Surrogate-model predictions

At the surrogate r2SCAN+rVV10 level, a tetragonal In(001)/cubic PaN(100) junction shows a work of separation of 1.5 J/m².

At the surrogate r2SCAN+rVV10 level, a cubic Co2FeAl(110)/tetragonal CuAu(001) junction shows a work of separation of 3.7 J/m².

According to surrogate r2SCAN+rVV10, a cubic Nb3Al2C(100)/hexagonal Os(0001) junction has a work of separation of 4.6 J/m².

At the surrogate r2SCAN+rVV10 level, a rhombohedral CaSnF6(01-12)/orthorhombic SrCaSn(001) junction shows a work of separation of 1.8 J/m².

According to surrogate r2SCAN+rVV10, a cubic Al(100)/rhombohedral SrCN2(01-12) junction (remark: this method failed a lab check: work of separation) has a work of separation of 0.5 J/m².

According to surrogate r2SCAN+rVV10, an orthorhombic HfSi(210)/orthorhombic GeAsSe(001) junction (remark: this method failed a lab check: work of separation) has a work of separation of 0.9 J/m².

According to surrogate r2SCAN+rVV10, a hexagonal Ti2AlC(0001)/cubic ScPt(111) junction has a work of separation of 3.7 J/m².

According to surrogate r2SCAN+rVV10, a rhombohedral IrF3(10-14)/rhombohedral AlF3(10-14) junction has a work of separation of 2.9 J/m².

According to surrogate r2SCAN+rVV10, a monoclinic TiO(20-1)/cubic NdMg2(110) junction has a work of separation of 2 J/m².

At the surrogate r2SCAN+rVV10 level, F-43m TiCoSb(110) on Pnma ScAlO3(100) shows a work of separation of 1.4 J/m².

According to surrogate r2SCAN+rVV10, I4/mcm Hf2Ge(101) on Pm-3m YAg(110) has a work of separation of 2.4 J/m².

At the surrogate r2SCAN+rVV10 level, a tetragonal IrO2(100)/tetragonal PdHg(111) junction shows a work of separation of 1.7 J/m².

According to surrogate r2SCAN+rVV10, a hexagonal YSi2(10-10)/orthorhombic Bi2SiO5(100) junction (remark: this method failed a lab check: work of separation) has a work of separation of 1.9 J/m².

According to surrogate r2SCAN+rVV10, a cubic TaN(100)/cubic FeS2(100) junction (remark: this method failed a lab check: work of separation) has a work of separation of 1.5 J/m².

At the surrogate r2SCAN+rVV10 level, a tetragonal Mo5Si3(100)/cubic InTe(100) junction shows a work of separation of 2.1 J/m².

At the surrogate r2SCAN+rVV10 level, a cubic SrPd2(110)/orthorhombic ZrGe2(021) junction shows a work of separation of 2.5 J/m².

According to surrogate r2SCAN+rVV10, a monoclinic CuAl(001)/cubic HfRu(100) junction has a work of separation of 4.4 J/m².

According to surrogate r2SCAN+rVV10, a monoclinic NbTe2(10-1)/cubic Ca2Ta2O7(100) junction (remark: this method failed a lab check: work of separation) has a work of separation of 0.5 J/m².

At the surrogate r2SCAN+rVV10 level, a tetragonal PtS(112)/rhombohedral MgPdF6(01-12) junction shows a work of separation of 0.7 J/m².

According to surrogate r2SCAN+rVV10, P63/mmc Hf(10-10) on Fm-3m Co2MnSi(111) has a work of separation of 4.6 J/m².

According to surrogate r2SCAN+rVV10, a Ca(001) coating on SnO2(101) (remark: this method failed a lab check: a work of adhesion's change between two substrates) has a work of separation of 3.4 J/m².

According to surrogate r2SCAN+rVV10, Im-3m Nb(111) on Pm-3m FeCo(110) has a work of separation of 4.3 J/m².

According to surrogate r2SCAN+rVV10, Fd-3m MgCu2(111) on R-3m Ca2PI(0001) (remark: this method failed a lab check: work of separation) has a work of separation of 0.4 J/m².

At the surrogate r2SCAN+rVV10 level, a Re(0001) coating on MgB2(10−11) (remark: this method has passed no lab check, and failed one on pairs that react) shows a work of separation of 4.1 J/m².